Estimated by a model fitted to DFT

With surrogate r2SCAN, we obtain for hydrogen migration by the interstitial mechanism in SnO2 (space group P42/mnm) (rutile, charge -1) a hopping barrier for long-range diffusion of 0.68 eV.
Calculations on the Li_i defect as a nearest neighbour of Ta substituting for Al in theta-Al2O3 with ML-predicted HSE06 (remark: shallow levels aren't counted) yield an energy of the +3/+2 transition above the valence band top of 3.5 eV.